Q: What does ML-r2SCAN+rVV10 give for C22H20N2O3 (P1)?
A: The estimated band gap is 2.78 eV.

Task: estimate the ML-DFT-r2SCAN result for BaAl3Ga12B3Ir5 (P3).
Answer: estimated band gap 0.00 eV

Task: estimate the ML-DFT-r2SCAN result for CoIr3Ga4 (Im-3m).
Answer: estimated band gap 0.00 eV

Task: estimate the ML-DFT-r2SCAN result for Nb6PtTi2 (P321).
Answer: estimated band gap 0.00 eV

Q: What does ML-DFT-r2SCAN give for LiNb4Pt5 (P4/mmm)?
A: The estimated band gap is 0.00 eV.

Q: What does ML-DFT-r2SCAN give for NbPIn (P63/mmc)?
A: The estimated band gap is 0.00 eV.

Task: estimate the ML-DFT-r2SCAN result for La2AlIn3 (Pmm2).
Answer: estimated band gap 0.00 eV

Q: What does ML-DFT-r2SCAN give for SrRhFe2 (R-3m)?
A: The estimated band gap is 0.00 eV.

Task: estimate the ML-DFT-r2SCAN result for InTi2N3 (P-3m1).
Answer: estimated band gap 0.00 eV

Task: estimate the ML-DFT-r2SCAN result for Hf3TiZn4Pd8 (P4/mmm).
Answer: estimated band gap 0.00 eV

Task: estimate the ML-r2SCAN+rVV10 result for SrHgS2 (P21).
Answer: estimated band gap 2.15 eV

Q: What does ML-DFT-r2SCAN give for SrBaSiO4 (P212121)?
A: The estimated band gap is 5.66 eV.